Estimates, from a fitted model

Columns: ML-estimated elastic constant C44 [GPa]; ML-estimated enthalpy of formation [eV atom⁻¹]; ML-estimated Debye θ [kelvins]
Mn2.48Sn1.52 = 50, -0.11, 296
Co3K = 17, 0.16, 250
Mg0.8Mn0.2Te = 16, -0.94, 187
YbNaCl4 = 11, -2.42, 199
ZrPt4.69Ag0.31 = 100, -0.67, 274
Cs2AgBiF6 = 13, -2.38, 201
K3Ca9N7 = 15, -0.71, 360
SrClBr = 13, -2.71, 213
AgCaH21N3F15 = 7.9, -1.50, 304
LiKSeO4 (#173) = 17, -1.66, 316
Ni2V2HoC = 64, -0.45, 365
Zn3Fe2(SiO4)3 = 73, -2.41, 629
Cu2GaFe = 90, -0.06, 317
Sr0.04Li2Ca0.96 = 8, -0.03, 256
K0.98Cs0.02H = 9, -0.30, 292
Rb0.01Cs0.99Br = 8, -2.11, 146
ZnCs2I2Cl2 = 3.8, -1.73, 112
K0.2Hg0.8Cl = 6.9, -0.96, 120
Zr0.78Ta0.22 (#229) = 26, -0.03, 176
Ti2Er2Se7 = 23, -1.58, 230
Fe2.925Ca0.0648Sr0.0162Mg0.069Al1.9Si3O12 = 90, -2.76, 714
SbN = 50, 0.20, 305
EuTi0.86Nb0.14O3 = 100, -3.43, 513
RbBi3F10 = 25, -2.49, 236